ML estimates for known or invented materials (not first-principles results)

## KTlCuCl3 (Cmcm)
ML-r2SCAN+rVV10 shifted to the HSE06 gap results
η_max of an ideal 0.5 μm thick solar cell (direct transitions only): 1.5 %

## Co2FeGa(110) [Fm-3m]/MgCu2(110) [Fd-3m] interface
ML-r2SCAN+rVV10 results
contact potential difference (CPD): 0.64 eV

## PdAlSe (Pca21, No. 29)
ML-DFT-r2SCAN results
ρ: 6.37 g/cm^3

## Sc2Te3 (P21/m)
ML-r2SCAN with spin–orbit coupling results
conduction-band spin-splitting constant α: 0.0000 eV Å